These calculated values have been blurred a little, so none is exact

According to approximate HSE06, the V_Y defect as a nearest neighbour of Si at a site normally held by Y in cubic Y2O3 (Ia-3) (remark: Si_Y–v_Y(+2) can rearrange into a lower defect; the host may rearrange around Si_Y–v_Y(+2); a lower state of Si_Y–v_Y(+2) may be missing; the host may rearrange around Si_Y–v_Y(+1)) has a transition level for +2/+1 relative to the VBM of 0.78 eV. At the approximate HSE06 level, the Si vacancy in the first coordination shell of a single Si vacancy in 4H-SiC (P63mc) (remark: v_Si–v_Si(0) can rearrange into a lower defect; v_Si can rearrange into a lower defect) shows a E_B (neutral) of 0.16 eV. According to approximate HSE06, the nearest-neighbour pair of the O interstitial and Zr at a site normally held by Si in α-quartz SiO2 (P3221) has a binding energy (positive if they attract) (Fermi level at mid-gap) of 0.34 eV. According to approximate HSE06, Ca on Ga's site next to a vacancy of Ga in wurtzite GaN (remark: the host may rearrange around Ca_Ga–v_Ga(-1); Ca_Ga–v_Ga can rearrange into a lower defect) has a position of the -1/-3 level above the VBM of 2.54 eV. At the approximate HSE06 level, the O_S-O_S pair in bulk 2H-MoS2 shows a binding energy in the neutral charge state of 0.41 eV. According to approximate r2SCAN, W migration by the interstitial mechanism in ZrSiO4 (I41/amd) (zircon-type, charge +6) has a migration barrier (along [0 0 1]) of 1.2 eV. According to approximate HSE06, La on the Hf sublattice paired with an empty O lattice site at nearest-neighbour distance in hafnon (HfSiO4) has a +2/+1 level relative to the VBM of -0.28 eV. At the approximate HSE06 level, a nearest-neighbor pair of Nb at a Hf site and Mg on the Hf site in monoclinic HfO2 shows a ε(-1/-2) referenced to the valence band edge of 4.5 eV. At the approximate HSE06 level, a Fe atom occupying a Ga site beside Ca at a Ga site in β-Ga2O3 (C2/m) shows a binding energy with pair and constituents neutral of 0.51 eV. According to approximate HSE06, interstitially diffusing Cr carrying total charge +2 in ZnSe (zinc-blende, unpaired electrons: 4) has a migration enthalpy (in all three dimensions) of 0.8 eV. According to approximate HSE06, substitutional Ge on the In site with one Mg atom in place of a host In atom as its nearest neighbour in bixbyite In2O3 has a complex binding energy for total charge 0 of 0.49 eV. According to approximate HSE06, As on Ga's site next to S on As's site in zinc-blende GaAs (remark: at or just beyond a band edge in HSE06) has a transition level above valence band (+1/-1) of 1.33 eV. According to approximate HSE06, the F_O-Zn_Sn complex in rutile SnO2 has a binding energy (positive if they attract) (F_O(+1) + Zn_Sn(0) → F_O–Zn_Sn(+1)) of 0.12 eV. According to approximate HSE06, a nearest-neighbor pair of a missing O atom and substitutional Ga on the Mg sublattice in rock-salt MgO has an energy of the +3/+2 transition above the valence band top of 2.23 eV. According to approximate r2SCAN, mobile interstitial Co, q = 0 in Y3Al5O12 (garnet, unpaired electrons: 1) has a migration energy (in all three dimensions) of 0.61 eV. According to approximate HSE06, a complex of a Mg atom occupying a C site and a H interstitial in diamond (C) (remark: at or just beyond a band edge in HSE06) has a E_C − ε(+2/+1) of 5.46 eV. According to approximate HSE06, La on Hf's site next to Si on Hf's site in HfZrO4 (Pc) (an ordered alloy) has a binding energy for all-neutral constituents of 1.04 eV. At the approximate HSE06 level, the B_Al–V_Al complex with charge -3 in AlAs (zinc-blende) (remark: The lowest form's or the saddle's largest moves, in the smaller cell and then in HSE06, add up to over 0.8 Å, so HSE06's value is less sure) shows a rate-limiting migration barrier (in all three dimensions) of 3.08 eV. At the approximate HSE06 level, Mg on Sc's site next to N on O's site in cubic Sc2O3 (Ia-3) shows a binding energy (positive if they attract) (Mg_Sc(-1) + N_O(+1) → Mg_Sc–N_O(0)) of 0.18 eV. According to approximate HSE06, a Hf atom occupying a La site next to a missing O atom in hexagonal La2O3 (P-3m1) has a position of the -2/-3 level above the VBM of 5.07 eV. At the approximate HSE06 level, the V_Sn-V_Sn complex in alpha-SnO (P4/nmm) (remark: the host may rearrange around v_Sn–v_Sn(-2); v_Sn–v_Sn(-4) may not be converged) shows a ε(-2/-4) − E_V of 0.48 eV. At the approximate HSE06 level, Mg on Ga's site next to a vacancy of Ga in zinc-blende GaP (F-43m) (remark: Mg_Ga–v_Ga(-1) can rearrange into a lower defect; Mg_Ga–v_Ga can rearrange into a lower defect; v_Ga can rearrange into a lower defect) shows a binding energy associated with Mg_Ga(-1) + v_Ga(0) → Mg_Ga–v_Ga(-1) of 0.27 eV. According to approximate r2SCAN, interstitially diffusing K in the +1 charge state in AlN (P63mc) (wurtzite) (remark: r2SCAN's barrier changed by +0.34 eV from the smaller supercell to the larger, so it may not be converged in the cell's size) has an energy barrier for diffusion (excluding formation) (within the (0 0 1) plane) of 1.18 eV. At the approximate r2SCAN level, Co in interstitial configuration, q = +1 in BN (hexagonal, unpaired electrons: 2) shows an energy barrier for diffusion (excluding formation) (within the (0 0 1) plane) of 0.23 eV. According to approximate HSE06, a single Cl atom replacing Te immediately neighbouring Cl substituting for Te in ZnTe (F-43m) (remark: the host may rearrange around Cl_Te–Cl_Te(0); the host may rearrange around Cl_Te–Cl_Te(-2)) has a thermodynamic charge transition level (0/-2) from the valence band of 1.7 eV. According to approximate HSE06, a complex of Ag on the Si site and interstitial H in diamond cubic Si (Fd-3m) (remark: at or just beyond a band edge in HSE06) has a transition level above valence band (-1/-2) of 1.6 eV. At the approximate HSE06 level, the first-neighbour pair formed by a single Sc atom replacing Zr and the Mg-on-Zr substitution in monoclinic ZrO2 (remark: the host may rearrange around Mg_Zr–Sc_Zr(0)) shows a charge-neutral pair binding energy of 1.41 eV. According to approximate r2SCAN, W(Ti) diffusing via V(Ti) in TiC (Fm-3m) (rock-salt) (remark: The C atoms round a vacancy of Ti can bond to each other in many ways, of which a search meets only some) has an activation energy for migration (in all three dimensions) of 6.63 eV. At the approximate HSE06 level, a complex of an O atom occupying a N site and the N vacancy in sinoite (Si2N2O) (remark: v_N(0) can rearrange into a lower defect; v_N can rearrange into a lower defect) shows a binding energy, neutral complex from neutral partners of 2.86 eV. According to approximate r2SCAN, migration of interstitial Co in ZnS (F-43m) (zinc-blende, charge +2, unpaired electrons: 3) has an activation energy for migration (in all three dimensions) of 0.67 eV. According to approximate HSE06, a complex of carbon on the sulfur site and a vacant tungsten site in 2H-WS2 has a neutral complex dissociation energy of 1.73 eV. According to approximate HSE06, the Na_Ca-F_i pair in CaF2 (Fm-3m) has a E_B (neutral) of -0.37 eV.